hafnium tantalum silicon oxide glass (Hf$_{0.77}$Ta$_{0.13}$Si$_{0.1}$O$_{2.065}$) | ML-r²SCAN+rVV10 (remark: a learned potential made the glass) | Young's modulus of elasticity: 133 GPa